ML-r2SCAN with spin–orbit coupling gives monoclinic Ag2In2GeS6 (space group C2/m, #12) a r2SCAN Eg w/ SOC of 1.04 eV.

ML-r2SCAN with spin–orbit coupling gives Na4AgAuAs2 (space group C2/m) a r2SCAN Eg w/ SOC of 0.71 eV.

ML-r2SCAN with spin–orbit coupling predicts that rhombohedral Ra3AlSn4O5F7 (space group R3m, #160) has a r2SCAN Eg w/ SOC of 3.06 eV.

ML-r2SCAN with spin–orbit coupling predicts that rhombohedral CaY2HfO6 (space group R3, #146) has a r2SCAN Eg w/ SOC of 5.29 eV.

ML-r2SCAN with spin–orbit coupling predicts that trigonal Mn2CaI6 (space group P-31m, #162) has a r2SCAN Eg w/ SOC of 2.85 eV.

ML-r2SCAN with spin–orbit coupling predicts that tetragonal Ti2NiRuSb2 (space group I-42d, #122) has a r2SCAN Eg w/ SOC of 0.54 eV.

ML-r2SCAN with spin–orbit coupling gives tetragonal Li3BaSr2BiSb2 (space group I4mm, #107) a r2SCAN Eg w/ SOC of 0.60 eV.

ML-r2SCAN with spin–orbit coupling predicts that monoclinic Bi3SbS6 (space group Cm, #8) has a r2SCAN Eg w/ SOC of 0.60 eV.

ML-r2SCAN with spin–orbit coupling predicts that Fr2RbGaF6 (space group Fm-3m) has a r2SCAN Eg w/ SOC of 6.79 eV.

ML-r2SCAN with spin–orbit coupling predicts that monoclinic Ag3BrF2 (space group Cc, #9) has a r2SCAN Eg w/ SOC of 0.67 eV.

ML-r2SCAN with spin–orbit coupling gives SrPuTaCuO6 (space group C2/m) a r2SCAN Eg w/ SOC of 0.53 eV.

ML-r2SCAN with spin–orbit coupling gives O7H10S2 (space group Fdd2) a r2SCAN Eg w/ SOC of 5.79 eV.

ML-r2SCAN with spin–orbit coupling predicts that monoclinic BaSb2F10 (space group Cc, #9) has a r2SCAN Eg w/ SOC of 4.29 eV.

ML-r2SCAN with spin–orbit coupling gives trigonal Ga5AlO9 (space group P-3, #147) a r2SCAN Eg w/ SOC of 3.69 eV.

ML-r2SCAN with spin–orbit coupling gives triclinic C5H5N5S2 (space group P-1, #2) a r2SCAN Eg w/ SOC of 2.46 eV.

ML-r2SCAN with spin–orbit coupling gives orthorhombic Na2Tl2GeTe4 (space group Fmm2, #42) a r2SCAN Eg w/ SOC of 0.53 eV.

ML-r2SCAN with spin–orbit coupling gives orthorhombic KTaP2O8 (space group Pnma, #62) a r2SCAN Eg w/ SOC of 3.98 eV.

ML-r2SCAN with spin–orbit coupling predicts that monoclinic CsSH (cesium hydrosulfide) (space group P21/m, #11) has a r2SCAN Eg w/ SOC of 3.67 eV.

ML-r2SCAN with spin–orbit coupling gives LiTe2F11 (space group Ima2) a r2SCAN Eg w/ SOC of 3.46 eV.

ML-r2SCAN with spin–orbit coupling gives monoclinic C6H10N2S2 (space group C2/c, #15) a r2SCAN Eg w/ SOC of 2.62 eV.

ML-r2SCAN with spin–orbit coupling predicts that LiBaF5 (space group P-1) has a r2SCAN Eg w/ SOC of 2.04 eV.

ML-r2SCAN with spin–orbit coupling gives orthorhombic BaLaCuS3 (space group Pnma, #62) a r2SCAN Eg w/ SOC of 1.35 eV.

ML-r2SCAN with spin–orbit coupling gives RbNaTeCl6 (space group P312) a r2SCAN Eg w/ SOC of 2.95 eV.

ML-r2SCAN with spin–orbit coupling predicts that orthorhombic Ca3In2P4 (space group Pnma, #62) has a r2SCAN Eg w/ SOC of 1.24 eV.